# Predictions of a model fitted to DFT for materials that may not exist

compound; space group; method; cohesive energy of the solid [eV per atom]
Ir4BaP3; P4/mmm, No. 123; ML-DFT-r2SCAN; 5.9